Machine-learning estimates, not calculations

surrogate r2SCAN+rVV10 gives α-SeO2 (100)/orthorhombic AlGaN2 (100) [wurtzite (11-20)] a work of separation of 0.91 J/m².
surrogate r2SCAN+rVV10 gives Pnma LaRhO3(001) on Pm-3m RbCaF3(110) a work of separation of 1.02 J/m².
surrogate r2SCAN+rVV10 gives Fd-3m NdPt2(110) on R3c BiFeO3(11-20) (remark: this method failed a lab check: work of separation) a work of separation of 3.09 J/m².
surrogate r2SCAN+rVV10 predicts that fcc Pd (110)/orthorhombic TiGe2 (111) has a work of separation of 4.03 J/m².
surrogate r2SCAN+rVV10 predicts that I4/mcm Hf2Si(101) on Pnma MoGe2(001) has a work of separation of 3.6 J/m².
surrogate r2SCAN+rVV10 gives cubic SrCl2 (111)/trigonal Mg4Ta2O9 (0001) a work of separation of 0.83 J/m².
surrogate r2SCAN+rVV10 predicts that fcc Th (100)/SiO2 (100) [P41212] (remark: this method failed a lab check: work of separation) has a work of separation of 2.7 J/m².
surrogate r2SCAN+rVV10 gives P42/mnm IrO2(100) on Im-3m Fe(100) a work of separation of 3.65 J/m².
surrogate r2SCAN+rVV10 gives pyrite-type PdSb2 (100)/hexagonal NbN (10-12) a work of separation of 2.72 J/m².
surrogate r2SCAN+rVV10 gives CsCl-type NdHg (110)/cubic SrTiO3 (100) (remark: this method failed a lab check: work of separation) a work of separation of 1.89 J/m².
surrogate r2SCAN+rVV10 predicts that Mg(0001) on BN(110) (zinc blende structure) (remark: this method failed its lab check) has a work of separation of 0.84 J/m².
surrogate r2SCAN+rVV10 gives tetragonal Y2BiO2 (001)/monoclinic ZrSe3 (001) (remark: this method failed a lab check: work of separation) a work of separation of 2.32 J/m².
surrogate r2SCAN+rVV10 gives rhombohedral RbTbSe2 (0001)/ε-GaSe (0001) a work of separation of 0.19 J/m².
surrogate r2SCAN+rVV10 predicts that cubic LaMg2 (100)/tetragonal MoSi2 (001) has a work of separation of 2.85 J/m².
surrogate r2SCAN+rVV10 gives tetragonal Co2B (101)/cubic RhSi (110) a work of separation of 4.15 J/m².
surrogate r2SCAN+rVV10 predicts that Fd-3m PrPt2(110) on Fm-3m YB12(110) has a work of separation of 3.96 J/m².